Estimates for ideal, clean interfaces

{"compound": "ruthenium(0001)/nickel monosilicide (111) (MnP structure)", "method": "ML-predicted r2SCAN+rVV10", "remark": "this method has passed no lab check, and failed one on pairs that react", "work of separation [J/m²]": 4.68}
{"compound": "mullite-type Bi2Al4O9(100)/cubic potassium bromide (110) stack", "method": "ML-predicted r2SCAN+rVV10", "work of separation [J/m²]": 0.54}
{"compound": "copper(001)/carbon(0001) (graphite structure)", "method": "ML-predicted r2SCAN+rVV10", "remark": "this method failed its lab check", "work of separation [J/m²]": 0.46}
{"compound": "trigonal Ni2In3(10-10)/tetragonal titanium aluminide (101) stack", "method": "ML-predicted r2SCAN+rVV10", "work of separation [J/m²]": 2.83}
{"compound": "hexagonal ZrNi3(10-11)/monoclinic niobium diarsenide (001) stack", "method": "ML-predicted r2SCAN+rVV10", "work of separation [J/m²]": 3.65}
{"compound": "hexagonal Ti3Se4(11-20)/AlB2-type ytterbium disilicide (11-20) stack", "method": "ML-predicted r2SCAN+rVV10", "work of separation [J/m²]": 0.63}
{"compound": "cubic titanium nitride (100)/monoclinic Ir4Si5(001) stack", "method": "ML-predicted r2SCAN+rVV10", "work of separation [J/m²]": 2.23}
{"compound": "Fm-3m Co(111) on Pm-3m YPt3(100)", "method": "ML-predicted r2SCAN+rVV10", "work of separation [J/m²]": 3.95}
{"compound": "I-42d CuAlS2(110) on F-43m LuNiSb(110)", "method": "ML-predicted r2SCAN+rVV10", "work of separation [J/m²]": 1.32}
{"compound": "Pm-3m TmTl(100) on Cmcm ScGe(001)", "method": "ML-predicted r2SCAN+rVV10", "work of separation [J/m²]": 2.28}
{"compound": "hexagonal zinc sulfide (10-10)/cubic cesium lead chloride (100) stack", "method": "ML-predicted r2SCAN+rVV10", "work of separation [J/m²]": 0.52}
{"compound": "cubic YPd3(100)/hexagonal calcium monophosphide (10-10) stack", "method": "ML-predicted r2SCAN+rVV10", "remark": "this method failed a lab check: work of separation", "work of separation [J/m²]": 2.45}
{"compound": "η′-Cu6Sn5(100)/trigonal tantalum hemicarbide (01-11) stack", "method": "ML-predicted r2SCAN+rVV10", "work of separation [J/m²]": 2.68}
{"compound": "Cc Cu2GeSe3(010) on Cmcm Ca3VN3(001)", "method": "ML-predicted r2SCAN+rVV10", "work of separation [J/m²]": 1.66}
{"compound": "Im-3m Mo(111) on P-6m2 GaSe(0001)", "method": "ML-predicted r2SCAN+rVV10", "remark": "this method failed a lab check: work of separation", "work of separation [J/m²]": 1.24}
{"compound": "cubic MgAg(110)/tetragonal tetrapalladium sulfide (110) stack", "method": "ML-predicted r2SCAN+rVV10", "work of separation [J/m²]": 3.21}
{"compound": "cubic calcium(100)/hexagonal aluminum nitride (10-10) stack", "method": "ML-predicted r2SCAN+rVV10", "remark": "this method failed a lab check: work of separation", "work of separation [J/m²]": 1.68}
{"compound": "calcium(001)/Ti-terminated lead titanate (100) (tetragonal perovskite structure)", "method": "ML-predicted r2SCAN+rVV10", "remark": "this method failed a lab check: a work of adhesion's change between two substrates", "work of separation [J/m²]": 2.61}
{"compound": "perovskite Ti3AlN(111)/hexagonal tantalum disulfide (0001) stack", "method": "ML-predicted r2SCAN+rVV10", "work of separation [J/m²]": 2.72}
{"compound": "ruthenium aluminide (110)/lithium phosphate (110) (lithiophosphate structure)", "method": "ML-predicted r2SCAN+rVV10", "remark": "this method failed a lab check: a work of adhesion's change between two substrates", "work of separation [J/m²]": 0.53}
{"compound": "orthorhombic AlInN2(100) [wurtzite (11-20)]/orthorhombic antimony selenide (100) stack", "method": "ML-predicted r2SCAN+rVV10", "work of separation [J/m²]": 0.64}
{"compound": "hexagonal cobalt(0001)/rhombohedral trinickel diselenide (10-11) stack", "method": "ML-predicted r2SCAN+rVV10", "work of separation [J/m²]": 2.22}
{"compound": "trigonal beryllium fluoride (10-11)/cubic magnesium stannide (110) stack", "method": "ML-predicted r2SCAN+rVV10", "work of separation [J/m²]": 0.82}
{"compound": "AuCu3-type TmIn3(110)/hexagonal rhenium(0001) stack", "method": "ML-predicted r2SCAN+rVV10", "work of separation [J/m²]": 2.94}
{"compound": "tetragonal CuAu(101)/trigonal magnesium chloride (0001) stack", "method": "ML-predicted r2SCAN+rVV10", "remark": "this method failed a lab check: work of separation", "work of separation [J/m²]": 0.3}
{"compound": "Pm-3m HoTl(100) on Pnma Ca3AsN(100)", "method": "ML-predicted r2SCAN+rVV10", "remark": "this method failed a lab check: work of separation", "work of separation [J/m²]": 1.69}
{"compound": "Fm-3m HgF2(111) on C2/m Y2Si2O7(110)", "method": "ML-predicted r2SCAN+rVV10", "work of separation [J/m²]": 1.51}
{"compound": "pyrochlore bismuth iridate (100)/layered antiperovskite Na4OI2(001) stack", "method": "ML-predicted r2SCAN+rVV10", "remark": "this method failed a lab check: work of separation", "work of separation [J/m²]": 0.29}
{"compound": "I-42m Cu2CdGeTe4(001) on Fm-3m CoO(100)", "method": "ML-predicted r2SCAN+rVV10", "work of separation [J/m²]": 0.89}
{"compound": "rhombohedral Sb2TeSe2(0001)/hexagonal tungsten disulfide (0001) stack", "method": "ML-predicted r2SCAN+rVV10", "work of separation [J/m²]": 0.28}
{"compound": "P42/mnm TaO2(100) on Pm-3m TmIn3(110)", "method": "ML-predicted r2SCAN+rVV10", "work of separation [J/m²]": 1.25}
{"compound": "orthorhombic V3B4(001)/hexagonal Zr3Al3C5(0001) stack", "method": "ML-predicted r2SCAN+rVV10", "work of separation [J/m²]": 3.76}